Ho$_4$SeBi$_2$ [R-3m] was studied in ML-r²SCAN (remark: 4f levels left out), where its predicted band-gap energy equals 0.0 eV.

the RuCa$_3$Sr (010) surface [P2$_1$/m] was studied in ML-BEEF-vdW, on RPBE's structures, where its ΔE_OH* (BEEF-vdW) equals -2.3 eV.

Within ML-r2SCAN+rVV10, Zn(0001) on GaPO4(01−12) (berlinite structure) (remark: this method failed a lab check) is found to have a work of separation of 0.5 J m-2.

AuMo$_3$C$_2$ [P-3m1] was studied in ML-r²SCAN, where its rigidity modulus equals 100 GPa.

An Al vacancy (V$_{Al}$) in ordered AlAs$_{0.875}$P$_{0.125}$ [F-43m] was studied in ML-HSE06 (remark: further charges may be stable), where its (0/+) charge transition level above the VBM equals 0.6 eV.

Within ML-HSE06, HfLi$_2$AlF$_8$ [C2/m] is found to have a predicted band-gap energy of 2.6 eV.

Within ML-r2SCAN+rVV10, SrSe (100) (Fm-3m) covered by TiAl$_3$ (101) (I4/mmm) (remark: this method failed a lab check) is found to have a work of separation of 0.9 J m-2.

Sn$_2$Ti [P-6m2] was studied in ML-r²SCAN, where its E$_{form}$ equals -0.1 eV atom⁻¹.

Within ML-r2SCANh, Ge$_2$Bi$_4$Te$_{14}$Pb$_7$Se$_2$ [Cc] is found to have a predicted band-gap energy of 1.1 eV.

Within ML-r²SCAN, Be$_3$Tl$_2$S$_4$ [Ibam] is found to have an effective mass of electrons of 0.5 m₀.

Within ML-r2SCAN with HSE06 band edges, Si (111) with a VIr$_3$ overlayer, with Er segregated at the interface (remark: this method failed a lab check; 4f levels left out) is found to have a Φ$_{Bn}$ of 0.6 eV.

Within ML-r²SCAN, the Ga$_8$Au$_3$Y$_3$ (110) surface [C2/m] is found to have a work function Φ of 4.0 eV.